Machine-learning estimates, not calculations

alpha-alumina, complex of Sn at the Al position and a vanadium interstitial by surrogate HSE → binding energy (Sn$_{\mathrm{Al}}$′ + vanadium$_{\mathrm{i}}^{×}$ -> (Sn$_{\mathrm{Al}}$-vanadium$_{\mathrm{i}}$)′, positive = bound) 1.29 eV
polar orthorhombic HfO2, interstitial Pd in the 0 charge state by surrogate HSE06 → migration enthalpy 1.19 eV
c-In2O3, nearest-neighbor pair of substitutional Y on the In sublattice and substitutional Cu on the In sublattice by ML-predicted HSE06 (remark: shallow levels aren't counted) → +1/0 thermodynamic level (from VBM) 0.48 eV
cubic diamond (C), N occupying one C site paired with the Na interstitial at nearest-neighbour distance by estimated HSE06 (remark: shallow levels aren't counted) → E_C − ε(+1/0) 2.58 eV
4H-silicon carbide (P63mc), vanadium dopant on a silicon site complexed with a bismuth dopant on a silicon site by ML-predicted hybrid DFT (HSE06) (remark: shallow levels aren't counted) → (0/2-) level relative to the valence band maximum 2.76 eV
cubic BAs (F-43m), W occupying one B site and the V_As defect on neighbouring sites by ML-predicted HSE06 → reaction energy gain for W_B(+1) + v_As(-1) → W_B–v_As(0) 3.14 eV
α-quartz SiO2 (P3221), Ag_Si-C_O pair by surrogate HSE06 → energy lowering upon pairing, Ag_Si(-2) + C_O(0) → Ag_Si–C_O(-2) 2.48 eV
orthorhombic Si2N2O, Mn_Si substitutional defect paired with one Cl atom in place of a host O atom at nearest-neighbour distance by surrogate HSE06 → neutral binding energy 4.17 eV
HfSiO4 (I41/amd), Mg_Si-Nb_Si complex by estimated HSE06 (remark: shallow levels aren't counted) → transition level above valence band (-1/-2) 5.35 eV
diamond cubic Si (Fd-3m), interstitial Mn atom next to the N_Si substitutional defect by ML-HSE06 (remark: shallow levels aren't counted) → E_C − ε(+1/0) 0.6 eV
wurtzite AlN (P63mc), 1NN complex of the Sn_Al substitutional defect with the H_i defect by ML-predicted HSE06 (remark: shallow levels aren't counted) → thermodynamic +2/0 level above the valence band 2.44 eV
β-Ga2O3, Na at a site normally held by Ga and N occupying one O site on neighbouring sites by ML-estimated HSE06 → binding energy (positive if they attract) (N_O(0) + Na_Ga(-2) → N_O–Na_Ga(-2)) -0.36 eV
TiO2 (P42/mnm), Fe migration by the interstitial mechanism, rutile, charge +2 by ML-r2SCAN → hopping barrier for long-range diffusion 1.1 eV
crystalline InGaZnO4, with Ga and Zn ordered in rows, missing O atom beside P on the In site by surrogate HSE06 (remark: shallow levels aren't counted) → +4/+2 level relative to the VBM 2.12 eV
wurtzite GaN, nearest-neighbor pair of Zn in place of one Ga atom and Ni at a Ga site by ML-predicted HSE06 (remark: shallow levels aren't counted) → transition level above valence band (0/-1) 0.68 eV
monoclinic ZrO2, Y_Zr-Cr_i pair by ML-HSE06 (remark: shallow levels aren't counted) → energy of the +2/+1 transition below the conduction band bottom 3.07 eV